Estimated by a model fitted to DFT

With ML-estimated HSE06, we obtain for Cu at an interstitial site next to La at a site normally held by Al in α-Al2O3 [R-3c] a binding energy of the complex formed via La_Al(0) + Cu_i(+3) → La_Al–Cu_i(+3) of 0.5 eV.
Calculations on a N_O substitution paired with interstitial Ni in monoclinic HfO2 [P21/c] with ML-predicted HSE06 yield an energy released by the reaction N_O(-1) + Ni_i(0) → N_O–Ni_i(-1) of 0.4 eV.